Learned estimates of DFT results (not simulated directly):

[ML-r2SCAN+rVV10] amorphous Sn₀.₆₂Si₀.₁₆Hf₀.₁₂Ti₀.₁O₂ (remark: a learned potential made the glass): mass density = 6.01 g/cm^3
[ML-r2SCAN+rVV10] amorphous Si63Sn26Ga11 oxide (remark: a learned potential made the glass): mass density = 3.46 g/cm^3
[ML-r2SCAN+rVV10] amorphous In₀.₅₄Sn₀.₃₃Ga₀.₁₃O₁.₆₆₅ (remark: a learned potential made the glass): mass density = 6.62 g/cm^3
[ML-r2SCAN+rVV10] amorphous Na₀.₅₅Si₀.₄₅O₁.₁₇₅ (remark: a learned potential made the glass): mass density = 2.47 g/cm^3